Q: What does ML-HSE06 give for Ni2MnGeO6 (space group P6_3/mcm)?
A: The predicted band gap E_g is 3.13 eV.

Task: estimate the ML-HSE06 result for Rb2IrCl6 (space group R-3).
Answer: predicted band gap E_g 1.03 eV

Q: What does ML-HSE06 give for Ba4Sr2CuH2F12 (space group C2/c)?
A: The predicted band gap E_g is 4.44 eV.

Task: estimate the ML-HSE06 result for FrPd2Cl8 (space group P2/m).
Answer: predicted band gap E_g 0.05 eV

Task: estimate the ML-HSE06 result for Mg2Hf5O12 (space group P1).
Answer: predicted band gap E_g 6.21 eV

Q: What does an ML model of an optimally tuned hybrid with spin-orbit coupling give for Na2ZrAs2 (space group Ibam)?
A: The predicted band gap E_g is 1.34 eV.

Task: estimate the ML-HSE06 result for C2H5BrN6PbS (space group P2_1/c).
Answer: predicted band gap E_g 4.11 eV

Task: estimate the ML-HSEsol result for RaPb4O5 (space group P4/n).
Answer: predicted band gap E_g 2.72 eV

Q: What does ML-evGW0 give for MgAl3Te3PS (space group P1)?
A: The predicted band gap E_g is 3.48 eV.

Task: estimate the ML-HSE06 result for NiSc31O48 (space group C2/m).
Answer: predicted band gap E_g 2.61 eV

Task: estimate the ML-HSE06 result for CaMg3Zn2Cd6S12 (space group Cmc2_1).
Answer: predicted band gap E_g 3.00 eV

Q: What does ML-DD-RSH-CAM with spin-orbit coupling give for AgCdYSe3 (space group Cm)?
A: The predicted band gap E_g is 2.10 eV.

Q: What does ML-HSE06 give for K4Na6Np5Pa5Se30 (space group P-3)?
A: The predicted band gap E_g is 0.87 eV.

Q: What does ML-HSEsol give for LiTi(HF2)F4 (space group C2/c)?
A: The predicted band gap E_g is 7.06 eV.

Task: estimate the ML-HSE06 result for SnTa2O7 (space group Pa-3).
Answer: predicted band gap E_g 5.33 eV

Q: What does ML-evGW0 give for Ca3Lu7V9O36 (space group P-1)?
A: The predicted band gap E_g is 5.61 eV.